## orthorhombic Au₂Zn₂V₄La₁₇Sr₂ in Pmmm, No. 47
ML-r²SCAN results
interband ε2 (1.25 eV): 37.9